compound & space group & method & interband imaginary permittivity ε″ at 5 eV \\
\hline
In4WSi3 & I4/mcm & ML-DFT-r2SCAN & 9.0 \\